Crystal  Symmetry  Case  Theory  Remark  Result
NiI2 in bilayer form  -  -  ML-r²SCAN+rVV10  this method failed a lab check  interlayer separation energy 0.228 J/m2
GeSiSb2As2  Pnma  -  ML-r²SCAN+rVV10  -  mean linear CTE at 300 K 8.8 ppm/K
calcium lutetium silver telluride CaLuAgTe3  P21/m  -  ML-r²SCAN and r²SCAN+rVV10  -  high-frequency dielectric constant 8.4
amorphous SiO2/HfO2 with an oxide layer of 75% Lu and 25% Mo  -  -  ML-r2SCAN  a learned potential made the glass; this method failed a lab check; the HfO2 is largely crystalline  ΔVth -0.153 V
Sc5Sn3 on Ga2AsP(001)  -  -  ML-r2SCAN  -  energy per unit interface area -0.73 J/m2
3C-SiC covered by amorphous Ba0.8Hf0.2O1.2  -  -  ML-r²SCAN with hybrid band edges  a learned potential made the glass; this method failed a lab check  conduction-edge offset (barrier for electrons) 2.02 eV
Ag3H3Ni (10-10) surface  P63/m  -  ML-r²SCAN+rVV10  -  WF 4.50 eV
Mo  Im-3m  dilute limit of P doping  ML-r2SCAN  -  dissolution energy from the elemental solute -0.04 eV
silver aluminum oxide AgAlO2  R-3m  chlorine atom occupying an oxygen lattice site (Cl_O)  an ML model of the study of a defect (r²SCAN, against HSE06's band edges)  further charges may be stable  energy of formation of the defect with the Fermi energy at the gap centre, in the growth limit that favours it 4.10 eV
cubic RuSi (110)/cubic Mg2Ge (111) heterojunction  -  -  ML-r²SCAN+rVV10 with HSE06 band edges  -  valence-band edge of RuSi above that of Mg2Ge 0.13 eV
radium hafnium selenide Ra2Hf7Se16  R-3  (11-23) surface  an ML model of the study of adsorption in HSE06+D4 (starting from r²SCAN's structures)  -  fluorine adsorption energy E_ads at the HSE06-D4 level -0.44 eV
LuP2S6Tl  P21  -  ML-r2SCAN  -  elastic shear modulus 13.6 GPa
rhombohedral BaGeF6 (11-20) on an orthorhombic Ca2SnO4 (101) substrate  -  -  ML-r²SCAN+rVV10  this method failed a lab check  work of interfacial separation 0.71 J/m2
Li2SO4·H2O  P21  -  ML-r2SCAN  without LO-TO splitting  highest-frequency Γ mode without LO–TO splitting 3700 cm⁻¹
cesium rubidium ytterbium chloride Cs2RbYbCl6  Fm-3m  -  ML-r²SCAN+rVV10  without LO-TO splitting  highest-frequency Γ mode without LO–TO splitting 278 cm⁻¹
zirconium nitride Zr5N2  C2/m  (2 0 -1) surface  ML-LDA  -  specific surface energy 2.09 J/m2